Estimates for ideal, clean interfaces

Crystal & Functional & Remark & Result \\
\hline
α-Al(111) covered by tetragonal Nb₅Ge₃(101) & surrogate r²SCAN+rVV10 & - & work per unit area to separate the interface into two free surfaces 2.9 J m⁻² \\
tetragonal FePt(001) covered by bcc Nb(110) & surrogate r²SCAN+rVV10 & - & work per unit area to separate the interface into two free surfaces 5.6 J m⁻² \\
orthorhombic Ir₂Si(010) covered by orthorhombic NiGe(101) & surrogate r²SCAN+rVV10 & - & work per unit area to separate the interface into two free surfaces 3.6 J m⁻² \\
zinc-blende ZnTe(110) covered by tetragonal Ti₅Si₄(100) & surrogate r²SCAN+rVV10 & this method failed a lab check: work of separation & work per unit area to separate the interface into two free surfaces 1.6 J m⁻² \\
Fm-3m Ac(100) on R-3c LaAlO3(01-12) & surrogate r²SCAN+rVV10 & this method failed a lab check: work of separation & work per unit area to separate the interface into two free surfaces 1.4 J m⁻² \\
rhombohedral AlF₃(011̄2) covered by cubic ZrC(100) & surrogate r²SCAN+rVV10 & this method failed a lab check: work of separation & work per unit area to separate the interface into two free surfaces 0.4 J m⁻² \\
I4/mcm Cr5B3(001) on Fd-3m SrPd2(100) & surrogate r²SCAN+rVV10 & - & work per unit area to separate the interface into two free surfaces 3.3 J m⁻² \\
P4/mmm NbIr(101) on P4mm PbTiO3(100) & surrogate r²SCAN+rVV10 & this method failed a lab check: work of separation & work per unit area to separate the interface into two free surfaces 2.1 J m⁻² \\
tetragonal Ir₃Si(101) covered by tetragonal Ta₂Si(101) & surrogate r²SCAN+rVV10 & - & work per unit area to separate the interface into two free surfaces 5.2 J m⁻² \\
cubic HfRu(110) covered by cubic ScS(100) & surrogate r²SCAN+rVV10 & - & work per unit area to separate the interface into two free surfaces 2 J m⁻² \\
P63/mmc Ru(10-11) on P6/mmm YB2(10-11) & surrogate r²SCAN+rVV10 & - & work per unit area to separate the interface into two free surfaces 4 J m⁻² \\
tetragonal Sr₄As₂O(001) covered by cubic SrTe(100) & surrogate r²SCAN+rVV10 & - & work per unit area to separate the interface into two free surfaces 0.9 J m⁻² \\
I41/amd Sn(110) on Pm-3n V3Sb(110) & surrogate r²SCAN+rVV10 & - & work per unit area to separate the interface into two free surfaces 3.7 J m⁻² \\
trigonal MgCl₂(0001) covered by cubic TiN(100) & surrogate r²SCAN+rVV10 & this method failed a lab check: work of separation & work per unit area to separate the interface into two free surfaces 0.4 J m⁻² \\
orthorhombic HfSi₂(001) covered by cubic CoAl(100) & surrogate r²SCAN+rVV10 & - & work per unit area to separate the interface into two free surfaces 5.6 J m⁻² \\
tetragonal MgH₂(101) covered by hexagonal K₃Sb(0001) & surrogate r²SCAN+rVV10 & - & work per unit area to separate the interface into two free surfaces 0.3 J m⁻² \\
Fm-3m Ni(111) on R-3m NaHF2(01-12) & surrogate r²SCAN+rVV10 & this method failed a lab check: work of separation & work per unit area to separate the interface into two free surfaces 0.4 J m⁻² \\
hexagonal ZrNi₃(101̄0) covered by cubic NbO(100) & surrogate r²SCAN+rVV10 & - & work per unit area to separate the interface into two free surfaces 4.3 J m⁻² \\
cubic KCl(100) covered by tetragonal CuGaS₂(110) & surrogate r²SCAN+rVV10 & - & work per unit area to separate the interface into two free surfaces 0.3 J m⁻² \\
P63/mmc Nb2AlC(0001) on R3m MoS2(0001) & surrogate r²SCAN+rVV10 & this method failed a lab check: work of separation & work per unit area to separate the interface into two free surfaces 2.4 J m⁻² \\
rhombohedral Ti₈C₅(011̄2) covered by hexagonal PdTe(101̄1) & surrogate r²SCAN+rVV10 & - & work per unit area to separate the interface into two free surfaces 2.4 J m⁻² \\
V(110)–NaTaO₃(010) interface & surrogate r²SCAN+rVV10 & this method failed a lab check: a work of adhesion's change between two substrates & reversible work per unit area to separate the interface into two free surfaces 1.2 J m⁻² \\
trigonal TiSe₂(0001) covered by β-Ta₂N(0001) & surrogate r²SCAN+rVV10 & - & work per unit area to separate the interface into two free surfaces 2.4 J m⁻² \\
P63/mmc PdTe(10-10) on F-43m AlAs(100) & surrogate r²SCAN+rVV10 & this method failed a lab check: work of separation & work per unit area to separate the interface into two free surfaces 1.5 J m⁻² \\